a-GeAsS (atomic ratio Ge:As:S = 15:47:38) by ML-r2SCAN+rVV10 (remark: a learned potential made the glass) → E-modulus 21 GPa
Zr4Cr7Sb2C5 (P-3m1), (01-11) surface by ML-RPBE → energy of hydrogen adsorption with the revised Perdew–Burke–Ernzerhof (RPBE) functional -0.6 eV
Cu on β-Ga2O3(-201) by ML-r2SCAN with HSE06 band edges (remark: this method failed a lab check) → φ$_{Bn}$ 1.0 eV
TiS$_{3}$ (P2$_{1}$/m), O$_{\mathrm{S}}$, under the most favorable growth conditions for the defect by ML-r2SCAN+rVV10 with HSE06 band edges (remark: further charges may be stable) → formation energy with the Fermi level at midgap 1.2 eV
ZnHf (Pm-3m) by ML-r2SCAN meta-GGA → ΔH$_{f}$ -0.2 eV/atom
NbV–amorphous SiO$_{2}$ interface by ML-r2SCAN meta-GGA (remark: a learned potential made the glass; this method failed a lab check) → effective workfunction Φ$_{eff}$ 3.9 eV
cubic SrO(100) on top of rhombohedral KDyS$_{2}$(0001), fit 3 by ML-r2SCAN+rVV10 with HSE06 band edges (remark: 4f levels left out) → E$_{v}$(SrO) - E$_{v}$(KDyS$_{2}$) -1.7 eV
MoO3 (P31m) by ML-r2SCAN meta-GGA → high-frequency dielectric constant 4.9
amorphous In69Hf31 oxide by ML-r2SCAN+rVV10 (remark: a learned potential made the glass) → E-modulus 117 GPa
amorphous Ta53Si27Ti20 oxide by an ML model of a learned potential → mass density ρ$_{m}$ 5.0 g/cm3
GeS (Pmn2$_{1}$) by ML-r2SCAN+D4 → incompressibility 26 GPa
amorphous W56Ti32N12 by ML-r2SCAN meta-GGA (remark: a learned potential made the glass) → per-atom formation energy -0.1 eV/atom
Te3Zn3Sb (I4mm), (001) surface by ML-r2SCAN meta-GGA → surface energy 0.2 J m⁻²
Hg$_{2}$ZnSe$_{2}$S$_{6}$ (P1) by ML-r2SCAN meta-GGA → incompressibility 22 GPa
Ti3Mo on amorphous HfO2 by ML-r2SCAN meta-GGA (remark: a learned potential made the glass; this method failed a lab check) → effective workfunction Φ$_{eff}$ 3.6 eV
amorphous W63Ge37 oxide by ML-r2SCAN with HSE06's shift (remark: a learned potential made the glass; this method failed a lab check) → estimated optical band gap E$_{g}$ from the Tauc plot 4.2 eV